According to ML-r²SCAN and r²SCAN+rVV10, strontium dichloride (SrCl<sub>2</sub>) in Pnma has a highest LO frequency of the IR-active modes of 249 cm-1. At the ML-DFT (r2SCAN) level, CdV2O6 in C2/m shows a highest LO frequency of the IR-active modes of 987 cm-1. At the ML-r²SCAN+rVV10 and r²SCAN level, chalcopyrite Ga<sub>0.5</sub>In<sub>0.5</sub>Sb shows a highest LO frequency of the IR-active modes of 216 cm-1. At the ML-DFT (r2SCAN) level, InScCa<sub>2</sub>S<sub>5</sub> in Cmc2<sub>1</sub> shows a highest LO frequency of the IR-active modes of 404 cm-1. According to ML-r²SCAN and r²SCAN+rVV10, InRa<sub>3</sub>Se<sub>4</sub>Br in I4/mcm has a highest LO frequency of the IR-active modes of 247 cm-1. At the ML-r²SCAN+rVV10 and r²SCAN level, KYSe2 in R-3m shows a highest LO frequency of the IR-active modes of 236 cm-1. According to ML-DFT (r2SCAN), Ga<sub>2</sub>ZnSeO<sub>3</sub> in P1 has a highest LO frequency of the IR-active modes of 696 cm-1. According to ML-r²SCAN and PBEsol+U, AuCrS2 in #166 has a highest LO frequency of the IR-active modes of 407 cm-1.